Learned estimates of DFT results

With ML-r²SCAN, we obtain for the (011) surface of Ba$_{2}$CBi in P1, no. 1 an ionization energy of 2.73 eV.
With ML-r²SCAN, we obtain for the (102) surface of MgBeGe2N4 in I-42m an ionization energy of 5.34 eV.
With ML-r²SCAN+rVV10, we obtain for the (201) surface of Na$_{4}$(NH$_{2}$)$_{2}$S in P4/mbm, no. 127 an ionization energy of 3.43 eV.
Calculations on the (11-20) surface of CdGaSbTe in R3m, no. 160 with ML-r²SCAN yield an ionization energy of 5.08 eV.
Calculations on the (11-20) surface of BS in R-3, no. 148 with ML-r²SCAN yield an ionization energy of 5.75 eV.
With ML-r²SCAN, we obtain for the (010) surface of Ba2B5O9Cl in Pnn2 an ionization energy of 6.42 eV.
With ML-r²SCAN+rVV10, we obtain for the (001) surface of Te$_{3}$As$_{2}$CSe$_{12}$ in Pmmm, no. 47 an ionization energy of 5.39 eV.
Calculations on the (001) surface of Be$_{2}$(BO$_{3}$)(NO$_{3}$) in C2, no. 5 with ML-r²SCAN+rVV10 yield an ionization energy of 7.95 eV.
Calculations on the (0001) surface of HfTi$_{2}$O$_{8}$ in P-3m1, no. 164 with ML-r²SCAN+rVV10 yield an ionization energy of 8.36 eV.
With ML-r²SCAN, we obtain for the (100) surface of Rb2Se2O7 in C2/c an ionization energy of 7.10 eV.
With ML-r²SCAN, we obtain for the (104) surface of MgMn$_{3}$S$_{4}$ in P-4m2, no. 115 an ionization energy of 5.84 eV.
Calculations on the (001) surface of Ni3V2O8 in P-1 with ML-r²SCAN+U+rVV10 yield an ionization energy of 6.90 eV.
Calculations on the (110) surface of TmSF in P213 with ML-r²SCAN (remark: 4f levels left out) yield an ionization energy of 6.48 eV.
Calculations on the (100) surface of MgZn$_{4}$Se$_{5}$ in Cmc2$_{1}$, no. 36 with ML-r²SCAN yield an ionization energy of 6.25 eV.
With ML-r²SCAN+U+rVV10, we obtain for the (001) surface of Al$_{9}$O$_{8}$(O$_{2}$) in P-1, no. 2 an ionization energy of 4.80 eV.
Calculations on the (111) surface of Hf3N4 in Cmcm with ML-r²SCAN yield an ionization energy of 4.88 eV.
Calculations on the (100) surface of Cs$_{3}$InO$_{3}$ in P2$_{1}$/c, no. 14 with ML-r²SCAN yield an ionization energy of 2.67 eV.
With ML-r²SCAN+rVV10, we obtain for the (011) surface of BaIn2Se2S2 in Cccm an ionization energy of 6.27 eV.
With ML-r²SCAN, we obtain for the (10-10) surface of LaZnGa$_{2}$AlP$_{4}$O in P6$_{3}$mc, no. 186 an ionization energy of 4.92 eV.
With ML-r²SCAN+rVV10, we obtain for the (010) surface of Ag$_{2}$MnSiO$_{4}$ in Pmn2$_{1}$, no. 31 an ionization energy of 5.15 eV.
With ML-r²SCAN+U, we obtain for the (100) surface of MnRh2O4 in Fd-3m an ionization energy of 4.33 eV.
With ML-r²SCAN, we obtain for the (20-1) surface of Mg$_{3}$Sc$_{3}$Ti$_{3}$Al$_{6}$GaO$_{24}$ in C2, no. 5 an ionization energy of 6.77 eV.
With ML-r²SCAN+rVV10, we obtain for the (001) surface of ZnCo(HAsO$_{4}$)(AsO$_{4}$)·2H$_{2}$O in P2$_{1}$, no. 4 an ionization energy of 6.71 eV.
Calculations on the (11-20) surface of PbNi$_{2}$Ta$_{2}$O$_{8}$ in R-3, no. 148 with ML-r²SCAN+U yield an ionization energy of 6.66 eV.